Machine-learning estimates for materials that may not exist (not calculations).

With ML-r2SCAN+rVV10, we obtain for CoSi<sub>2</sub>(111)/CuAu<sub>3</sub>(110) a shortest distance across of 2.36 Å. With ML-r2SCAN+rVV10, we obtain for the triclinic AgBTe<sub>2</sub> (001) surface (P-1) (from the bulk band edges) an electron affinity of 4.23 eV. With ML-r2SCAN, we obtain for monoclinic dipotassium tellurate (P2/c) a hydrostatic bulk modulus of 43 GPa. Calculations on orthorhombic Cu<sub>2</sub>InLaO<sub>7</sub>Sr<sub>2</sub> (Ima2) with ML-r2SCAN yield a Poisson ratio of 0.288. Calculations on CaPdP (Pnma) with ML-r2SCAN yield a mean interband ε2 from 800 to 2500 nm of 10.6. Calculations on orthorhombic Ge<sub>2</sub>S<sub>4</sub>Sn (Pnma) with ML-HSE06 yield a predicted least direct gap of 1.54 eV. Calculations on a neutral Te vacancy in In3TaTe4 (I-43m) with ML-r2SCAN+rVV10 yield a change of the net moment by a vacancy of -0.001 μB. With ML-r2SCAN shifted to the HSE06 gap, we obtain for orthorhombic HfN<sub>5</sub>VY<sub>2</sub> (Cmc2<sub>1</sub>) a refractive index at 589 nm of 3.21. Calculations on cubic AgCl<sub>6</sub>CrRb<sub>2</sub> (Fm-3m) with ML-r2SCAN+U+rVV10 yield a largest spin moment within a sphere of 2.80 μB. Calculations on a Sn(100) coating on B-type pentoxide-structured Ta<sub>2</sub>O<sub>5</sub>(110) with ML-r2SCAN+rVV10 yield a spacing of 2.33 Å. Calculations on Pnma CaZrO3(001) on F-43m GaN(110) with ML-r2SCAN+rVV10 yield an interface dipole of -1.31 eV. With ML-r2SCAN, we obtain for Li2UO4 (I4/mmm) an electronic polarisability of 10.0 Å³ per formula unit.